Machine-learning estimates, not calculations

Q: What does ML-predicted r2SCAN+rVV10 give for P6/mmm AlB2(0001) on P-3m1 ZrTe2(0001)?
A: The ideal work of separation (W_sep) is 0.43 J/m^2.

Q: What does ML-predicted r2SCAN+rVV10 give for trirutile Bi₂MgO₆(100) on a tetragonal AuI(001) substrate?
A: The ideal work of separation (W_sep) is 0.3 J/m^2.

Task: estimate the ML-predicted r2SCAN+rVV10 result for rutile IrO₂(110) on a fcc Cu(110) substrate.
Answer: ideal work of separation (W_sep) 2.36 J/m^2

Q: What does ML-predicted r2SCAN+rVV10 give for hexagonal Tc(101̄1) on a L12 VRh₃(110) substrate?
A: The ideal work of separation (W_sep) is 5.27 J/m^2.

Task: estimate the ML-predicted r2SCAN+rVV10 result for cubic KBr(100) on a rhombohedral RbLaSe₂(101̄4) substrate.
Answer: ideal work of separation (W_sep) 0.51 J/m^2

Q: What does ML-predicted r2SCAN+rVV10 give for CsCl-type HoHg(100) on a bcc Nb(110) substrate?
A: The ideal work of separation (W_sep) is 3.04 J/m^2.

Q: What does ML-predicted r2SCAN+rVV10 give for Pmmn TaNi3(100) on P21/m MoTe2(001)?
A: The ideal work of separation (W_sep) is 1.63 J/m^2.

Task: estimate the ML-predicted r2SCAN+rVV10 result for the Sc(0001)/GaPO₄(011̄2) interface (remark: this method failed a lab check: a work of adhesion's change between two substrates).
Answer: separation work 2.92 J/m^2

Task: estimate the ML-predicted r2SCAN+rVV10 result for Fm-3m Ir(111) on Pm-3m SrHg(111).
Answer: ideal work of separation (W_sep) 2.71 J/m^2

Task: estimate the ML-predicted r2SCAN+rVV10 result for the Rh(111)/Ti-terminated Ti₅Si₃(0001) interface (remark: this method has passed no lab check, and failed one on pairs that react).
Answer: separation work 5.28 J/m^2

Q: What does ML-predicted r2SCAN+rVV10 give for orthorhombic TiSi(110) on a cubic BaTe(100) substrate (remark: this method failed a lab check: work of separation)?
A: The ideal work of separation (W_sep) is 0.93 J/m^2.

Task: estimate the ML-predicted r2SCAN+rVV10 result for A15 Nb₃Te(100) on a D03 LaMg₃(100) substrate.
Answer: ideal work of separation (W_sep) 2.58 J/m^2

Q: What does ML-predicted r2SCAN+rVV10 give for cubic Ag₃PO₄(100) on a cubic CuI(100) substrate?
A: The ideal work of separation (W_sep) is 0.69 J/m^2.

Task: estimate the ML-predicted r2SCAN+rVV10 result for Pnma SrCaSi(001) on R-3c IrF3(01-12).
Answer: ideal work of separation (W_sep) 2.92 J/m^2

Task: estimate the ML-predicted r2SCAN+rVV10 result for CsCl-type YbIn(110) on an orthorhombic PtGe₂(101) substrate.
Answer: ideal work of separation (W_sep) 2.19 J/m^2

Q: What does ML-predicted r2SCAN+rVV10 give for Ir(111) on LaPO4(010) (monazite structure) (remark: this method failed a lab check: a work of adhesion's change between two substrates)?
A: The separation work is 0.72 J/m^2.

Q: What does ML-predicted r2SCAN+rVV10 give for Cmcm ZrSi2(001) on C2/m In2Ge2O7(110) (remark: this method failed a lab check: work of separation)?
A: The ideal work of separation (W_sep) is 1.9 J/m^2.

Task: estimate the ML-predicted r2SCAN+rVV10 result for bcc Cr(100) on an A15 Cr₃Si(110) substrate.
Answer: ideal work of separation (W_sep) 4.75 J/m^2

Q: What does ML-predicted r2SCAN+rVV10 give for rutile IrO₂(101) on an orthorhombic Cu₂GeTe₃(121) substrate?
A: The ideal work of separation (W_sep) is 1.32 J/m^2.

Q: What does ML-predicted r2SCAN+rVV10 give for cubic SrTl(111) on a cubic ScAl₃(111) substrate?
A: The ideal work of separation (W_sep) is 1.76 J/m^2.

Task: estimate the ML-predicted r2SCAN+rVV10 result for the Cu₃Au(111)/Si-terminated CoSi(111) interface (remark: this method has passed no lab check, and failed one on pairs that react).
Answer: separation work 3.02 J/m^2

Q: What does ML-predicted r2SCAN+rVV10 give for hexagonal WC(112̄0) on a cubic SrPd₂(100) substrate?
A: The ideal work of separation (W_sep) is 2.86 J/m^2.

Task: estimate the ML-predicted r2SCAN+rVV10 result for Fd-3m MgCu2(110) on Pm-3m NbIr3(110).
Answer: ideal work of separation (W_sep) 4.7 J/m^2

Q: What does ML-predicted r2SCAN+rVV10 give for monoclinic TaSe₃(101̄) on a hexagonal AuSn(101̄1) substrate?
A: The ideal work of separation (W_sep) is 0.5 J/m^2.